Estimates, from a fitted model

# ML-estimated average volume per atom [Å^3]; ML-estimated Debye temperature θ_D [kelvin]; ML-estimated shear modulus [gigapascals]; ML-estimated formation energy [eV per atom]; ML-estimated bulk modulus [GPa]
Rb<sub>2</sub>EuGaGe<sub>4</sub>O<sub>12</sub> | 15.69, 351, 32.9, -2.25, 67
K<sub>3</sub>Mn<sub>2</sub>I<sub>5</sub> | 38.3, 131, 6.6, -1.24, 14
Yb<sub>5</sub>Si<sub>4</sub>O<sub>15</sub> | 12.45, 463, 66, -3.51, 140
SnY<sub>2</sub>Te<sub>4</sub> | 32.8, 195, 21.8, -1.18, 40
H<sub>3</sub>C<sub>2</sub>SBr | 14.26, 194, 4.81, 0.00, 9
Cl<sub>3</sub>V<sub>2</sub>Si<sub>3</sub>O<sub>12</sub> | 15.63, 365, 22.6, -2.24, 28
CsMgZr<sub>2</sub>F<sub>11</sub> (C2/m) | 15.46, 303, 22.8, -3.89, 37
Na<sub>9</sub>LaCSe<sub>2</sub>NO<sub>10</sub> | 14.60, 343, 21.1, -1.80, 45